# Learned estimates of DFT results for real and hypothetical materials

ML-r2SCAN+rVV10 predicts that NaAlP2S6 (space group P-31c, No. 163) has a hole mass of 2.06 m_e.
ML-r2SCAN+U gives La3MgTi4O12 (space group P1, No. 1) a hole mass of 6.2 m_e.
ML-r2SCAN+rVV10 gives ordered Mg0.25Zn0.75S (space group P-43m, No. 215) a hole mass of 0.96 m_e.
ML-r2SCAN+U gives Li2CrV(P2O7)2 (space group P1) a hole mass of 15.3 m_e.